Estimated by a model fitted to DFT

{"formula": "alpha-gallium(III) nitride", "case": "F(N)-Cl(N) associate", "xc": "estimated HSE06 hybrid DFT", "remark": "shallow levels aren't counted", "(0/2+) thermodynamic transition level above the valence band edge [eV]": 3.02}